Estimates for ideal, clean interfaces

At the estimated r²SCAN+rVV10 level, the I4/mmm In(001)/P6̄2m SrP(101̄0) interface (remark: this method failed a lab check: work of separation) shows an interface separation energy of 1.15 J/m2.

According to estimated r²SCAN+rVV10, the P6₃mc CdS(101̄0)/R3̄m RbLuSe₂(112̄0) interface has an interface separation energy of 0.66 J/m2.

At the estimated r²SCAN+rVV10 level, the Pm3̄m ScRh₃(111)/Pnma Co₂Si(001) interface shows an interface separation energy of 4.31 J/m2.

At the estimated r²SCAN+rVV10 level, the I4/mcm Zr₂Si(001)/I4/mmm K₂MgH₄(001) interface (remark: this method failed a lab check: work of separation) shows an interface separation energy of 0.61 J/m2.

At the estimated r²SCAN+rVV10 level, the RuAl(110)/Bi₂O₃(010) interface (remark: this method failed a lab check: a work of adhesion's change between two substrates) shows a work of interfacial separation per unit area of 1.18 J/m2.

At the estimated r²SCAN+rVV10 level, the Fd3̄m TiW(100) [bcc (100)]/P4₂/mnm RuO₂(110) interface shows an interface separation energy of 6.28 J/m2.

At the estimated r²SCAN+rVV10 level, the Im3̄m Ta(110)/P3̄m1 Hf₂N₂S(0001) interface (remark: this method failed a lab check: work of separation) shows an interface separation energy of 3.25 J/m2.

According to estimated r²SCAN+rVV10, the Pm3̄m ThRh₃(100)/I4/m Nb₄N₅(100) interface has an interface separation energy of 3.31 J/m2.

According to estimated r²SCAN+rVV10, the P4mm PbTiO₃(100)/I4̄2m Cu₂CdSnS₄(001) interface has an interface separation energy of 0.84 J/m2.

At the estimated r²SCAN+rVV10 level, the Ni(001)/TiB(210) interface (remark: this method has passed no lab check, and failed one on pairs that react) shows a work of interfacial separation per unit area of 4.97 J/m2.

According to estimated r²SCAN+rVV10, the Fm3̄m TaC(100)/P6/mmm TiB₂(101̄2) interface has an interface separation energy of 3.38 J/m2.

According to estimated r²SCAN+rVV10, the Fm3̄m Au(111)/Pna2₁ LiB₃O₅(210) interface (remark: this method failed a lab check: work of separation) has an interface separation energy of 0.49 J/m2.

According to estimated r²SCAN+rVV10, the Pnma SrHfO₃(001)/Fm3̄m Ba₂MgWO₆(110) interface has an interface separation energy of 1.36 J/m2.

According to estimated r²SCAN+rVV10, the F4̄3m VFeSb(100)/Fm3̄m HgF₂(100) interface has an interface separation energy of 3.44 J/m2.

According to estimated r²SCAN+rVV10, Pm-3m YPt3(100) on Fd-3m LuRh2(100) has an interface separation energy of 4.59 J/m2.

According to estimated r²SCAN+rVV10, P4/mmm FePd(001) on R-3m YOF(0001) (remark: this method failed a lab check: work of separation) has an interface separation energy of 0.99 J/m2.

According to estimated r²SCAN+rVV10, the Fm3̄m Co₂MnGa(100)/Pm3̄m TmMg(110) interface has an interface separation energy of 3.65 J/m2.

According to estimated r²SCAN+rVV10, the Pt(001)/Mo-terminated Mo₃Si(001) interface (remark: this method has passed no lab check, and failed one on pairs that react) has a work of interfacial separation per unit area of 5.08 J/m2.

At the estimated r²SCAN+rVV10 level, I4/mmm In(101) on P-3m1 Nd2O2Se(0001) (remark: this method failed a lab check: work of separation) shows an interface separation energy of 0.64 J/m2.

According to estimated r²SCAN+rVV10, the P6₃/mmc Cr₂AlC(0001)/C2/m CuAl(101̄) interface has an interface separation energy of 4.03 J/m2.

At the estimated r²SCAN+rVV10 level, the P6₃/mmc Zn(0001)/Pnma SrY₂O₄(100) interface (remark: this method failed a lab check: work of separation) shows an interface separation energy of 0.82 J/m2.

According to estimated r²SCAN+rVV10, the Fm3̄m Au(100)/Fd3̄m ZnCr₂O₄(100) interface (remark: this method failed a lab check: work of separation) has an interface separation energy of 1.34 J/m2.

At the estimated r²SCAN+rVV10 level, the R3̄m Sr₂NI(112̄0)/R3̄m NaErS₂(101̄1) interface shows an interface separation energy of 0.92 J/m2.

At the estimated r²SCAN+rVV10 level, the P4/mmm CoPt(001)/P6₃/mmc Na₃As(0001) interface (remark: this method failed a lab check: work of separation) shows an interface separation energy of 1.93 J/m2.

According to estimated r²SCAN+rVV10, the Pm3̄m LaCd(111)/P6₃/mmc Tc(101̄1) interface has an interface separation energy of 3.17 J/m2.

At the estimated r²SCAN+rVV10 level, the P4₂/nmc HfO₂(001)/Fm3̄m LaN(100) interface shows an interface separation energy of 1.88 J/m2.

According to estimated r²SCAN+rVV10, Pnnm CrB4(001) on P63mc PbI2(0001) (remark: this method failed a lab check: work of separation) has an interface separation energy of 0.63 J/m2.

At the estimated r²SCAN+rVV10 level, the P4₂/mnm IrO₂(100)/C2/m TaTe₂(201̄) interface shows an interface separation energy of 0.49 J/m2.

According to estimated r²SCAN+rVV10, the Fd3̄m HfMo₂(110)/Pnma PbBr₂(101) interface (remark: this method failed a lab check: work of separation) has an interface separation energy of 1.96 J/m2.

According to estimated r²SCAN+rVV10, the Pnma TiB(210)/Pnma IrSi(101) interface has an interface separation energy of 3.68 J/m2.

At the estimated r²SCAN+rVV10 level, Fm-3m NbC(100) on Fd-3m Lu2Ti2O7(100) (remark: this method failed a lab check: work of separation) shows an interface separation energy of 1.05 J/m2.

At the estimated r²SCAN+rVV10 level, P63/mcm Zr5Al3C(10-10) on Pm-3m LaPd3(100) shows an interface separation energy of 3.96 J/m2.